Machine-learning estimates for possibly hypothetical materials (not first-principles results)

When non-crystalline SrN (atomic ratio Sr:N = 78:22, density 3.021 g/cm³) is calculated with ML-r²SCAN+rVV10 (remark: a learned potential made the glass), the formation energy is -0.20 eV/atom. We ran ML-r²SCAN+rVV10 on non-crystalline Si₁₀.₈Ti₁₀.₅Al₉.₄Te₄.₂O₆₅.₁ (remark: a learned potential made the glass) and found that its formation energy is -2.88 eV/atom. We ran ML-r²SCAN+rVV10 on non-crystalline Si₂₀.₅Nb₅.₇P₅.₄O₆₈.₅ (remark: a learned potential made the glass) and found that its formation energy is -2.80 eV/atom. We ran ML-r²SCAN+rVV10 on non-crystalline GeTeS (atomic ratio Ge:Te:S = 21:49:30) (remark: a learned potential made the glass) and found that its formation energy is -0.07 eV/atom.